* C9H13ClN6O3 (P-1): ML-r2SCAN+rVV10 shifted to the HSE06 gap absorption threshold for vertical transitions at α = 10 μm⁻¹ 4.05 eV
* PbRhH2F8 (C2/m): ML-r2SCAN+rVV10 shifted to the HSE06 gap absorption threshold for vertical transitions at α = 10 μm⁻¹ 2.31 eV